Machine-learning estimates, not calculations

[ML-HSE06] wurtzite AlN [P63mc], one C atom in place of a host Al atom and As occupying one N site on neighbouring sites (remark: shallow levels aren't counted): energy of the +1/0 transition above the valence band top = 3.81 eV
[surrogate HSE06] 4H-SiC, Be substituting for C directly beside the Cl_C substitutional defect: pair binding energy at total charge -1 = 1.65 eV
[surrogate HSE06] β-Ga2O3, B on Ga's site next to Be on Ga's site: binding energy (positive if they attract) (B_Ga(0) + Be_Ga(0) → B_Ga–Be_Ga(0)) = 0.19 eV
[ML-predicted HSE06] wurtzite GaN, Sc on Ga's site next to Ti on Ga's site (remark: shallow levels aren't counted): +1/0 level, VBM-referenced = 2.85 eV
[ML-estimated HSE06] cubic BN, interstitial H beside Ca at a B site (remark: shallow levels aren't counted): transition level above valence band (+1/0) = 0.36 eV
[ML-HSE06] zinc-blende GaP [F-43m], Ni_Ga substitutional defect directly beside Cl occupying one P site: energy released by the reaction Cl_P(+1) + Ni_Ga(-1) → Cl_P–Ni_Ga(0) = 0.88 eV
[ML-HSE06] diamond cubic Si [Fd-3m], Au on the Si site next to a Be interstitial (remark: shallow levels aren't counted): energy of the 0/-1 transition below the conduction band bottom = 0.36 eV
[surrogate hybrid DFT (HSE06)] zinc blende GaAs [F-43m], Be substituting for Ga paired with vanadium in an interstitial position: pairing energy (Be(Ga)^- + vanadium(i)^2+ ⇌ (Be(Ga)-vanadium(i))^+, positive if bound) = 0.85 eV
[ML-predicted HSE06] HfO2, interstitially diffusing B, q = -1, monoclinic: activation energy for migration = 1.9 eV
[estimated HSE06] alpha-Al2O3, Sc_Al-Si_Al pair: binding energy of the +1 complex = 0.11 eV
[estimated HSE06] bixbyite Y2O3, complex of a missing oxygen atom and a lithium interstitial: binding energy (positive if they attract) (v_O(-1) + Li_i(0) → v_O–Li_i(-1)) = 0.86 eV
[surrogate HSE06] bixbyite In2O3, Al substituting for In and Ca on the In sublattice on neighbouring sites: binding energy for Al_In(0) + Ca_In(-1) → Al_In–Ca_In(-1) = 0.06 eV
[surrogate HSE06] rutile SnO2, first-neighbour pair formed by Nb substituting for Sn and one As atom in place of a host O atom: reaction energy gain for As_O(0) + Nb_Sn(+1) → As_O–Nb_Sn(+1) = 0.35 eV
[ML-HSE06] monoclinic ZrO2 [P21/c], interstitial Cr and Sr at a site normally held by Zr on neighbouring sites: binding energy evaluated at mid-gap = 1.25 eV
[ML-HSE06] HfZrO4 [Pc], sulfur replacing an oxygen atom paired with substitutional silicon on the zirconium sublattice, an ordered alloy (remark: shallow levels aren't counted): transition level above valence band (+2/0) = 2.27 eV